Q: What does ML-r²SCAN+rVV10 give for CdTe(100) with a Cu2ZnSiTe4(001) overlayer (remark: this method failed a lab check)?
A: The work of separation per unit area is 0.83 J m⁻².

Q: What does ML-r²SCAN+rVV10 give for R3c Ag3AsS3(11-20) on Amm2 BaTiO3(100) (remark: this method failed a lab check)?
A: The work of separation per unit area is 0.74 J m⁻².

Task: estimate the ML-r²SCAN+rVV10 result for P63/mmc Mg(0001) on I4/mcm Ba3SiO5(001) (remark: this method failed a lab check).
Answer: work of separation per unit area 0.73 J m⁻²

Task: estimate the ML-r²SCAN+rVV10 result for PtS(112) with a CaTiSiO5(100) overlayer (remark: this method failed a lab check).
Answer: work of separation per unit area 0.82 J m⁻²

Task: estimate the ML-r²SCAN+rVV10 result for Fd-3m MgAl2O4(100) on I4/mmm SnF4(001) (remark: this method failed a lab check).
Answer: work of separation per unit area 2.00 J m⁻²

Task: estimate the ML-r²SCAN+rVV10 result for Bi12SiO20(100) with an YSi(010) overlayer (remark: this method failed a lab check).
Answer: work of separation per unit area 2.24 J m⁻²

Q: What does ML-r²SCAN+rVV10 give for Pt3Te4(0001) with a Cs2PbCl6(100) overlayer (remark: this method failed a lab check)?
A: The work of separation per unit area is 0.20 J m⁻².

Q: What does ML-r²SCAN+rVV10 give for CaS(100) with a Mo2C(010) overlayer (remark: this method failed a lab check)?
A: The work of separation per unit area is 1.54 J m⁻².